Properties predicted by machine learning for known or invented materials (not first-principles results)

According to ML-DFT (r2SCAN), melt-quenched amorphous Al0.58Ti0.26Hf0.11Si0.05O0.751N0.64 (remark: a learned potential made the glass) has a static dielectric constant of 16.

According to ML-DFT (r2SCAN), amorphous Lu73B27 oxynitride with 50% N (remark: a learned potential made the glass) has a static dielectric constant of 16.

According to ML-DFT (r2SCAN), melt-quenched amorphous 70.1CaO-29.9Sc2O3 (mol%) (remark: a learned potential made the glass) has a static dielectric constant of 16.

According to ML-DFT (r2SCAN), melt-quenched amorphous 52.8HfO2-20.8Al2O3-21.4ZrO2-5Nb2O5 (mol%) (remark: a learned potential made the glass) has a static dielectric constant of 17.

According to ML-DFT (r2SCAN), amorphous Zn64Zr36 oxide (remark: a learned potential made the glass) has a static dielectric constant of 18.

According to ML-DFT (r2SCAN), melt-quenched amorphous 56.3SiO2-19.8Y2O3-24GeO2 (mol%) (remark: a learned potential made the glass) has a static dielectric constant of 9.

According to ML-DFT (r2SCAN), melt-quenched amorphous Sb19In5Ge4Se72 (remark: a learned potential made the glass) has a static dielectric constant of 18.

At the ML-DFT (r2SCAN) level, melt-quenched amorphous 66.7HfO2-19.3Sc2O3-14La2O3 (mol%) (remark: a learned potential made the glass) shows a static dielectric constant of 21.

According to ML-DFT (r2SCAN), melt-quenched amorphous 88.1HfO2-8.3SiO2-3.6Al2O3 (mol%) (remark: a learned potential made the glass) has a static dielectric constant of 17.

According to ML-DFT (r2SCAN), melt-quenched amorphous Hf0.44La0.4Si0.16O1.592N0.138 (remark: a learned potential made the glass) has a static dielectric constant of 20.

At the ML-DFT (r2SCAN) level, melt-quenched amorphous Si0.79Al0.21O0.6N0.863 (remark: a learned potential made the glass) shows a static dielectric constant of 8.

According to ML-DFT (r2SCAN), melt-quenched amorphous 75SiO2-8.7K2O-16.3ZrO2 (mol%) (remark: a learned potential made the glass) has a static dielectric constant of 6.1.